crystal & symmetry & method & Young's modulus [GPa] \\
\hline
KSc₄Ir₁₂Zr₂Bi₂ & P4/mmm & ML-r2SCAN & 126 \\
MgFeCu₄O₈ & R3̄m & ML-r2SCAN & 189 \\
BaCaAl₈Zn₈In₈ & I4/mmm & ML-r2SCAN & 56 \\
Yb₂RhH₆ & Fm3̄m & ML-r2SCAN & 108 \\
Zr₁₃Te₃B₂₀ & Pmmm & ML-r2SCAN & 269 \\
magnesium selenide (MgSe) & I4cm & ML-PBEsol & 32.8 \\
NbAgB & Fm3̄m & ML-r2SCAN+rVV10 & 218 \\
SmTi₄Mn₃Ni & Pmmm & ML-r2SCAN & 115 \\
Pb2MgMoO6 & Pnma & ML-r2SCAN+rVV10 & 129 \\
Sr₈Bi₂Te₅ & I4̄3d & ML-r2SCAN+rVV10 & 53 \\
Ca5Hf2Zr3O15 & Pnma & ML-r2SCAN & 224 \\
Cd₂Ti₃O₈ & P6₃mc & ML-r2SCAN & 113 \\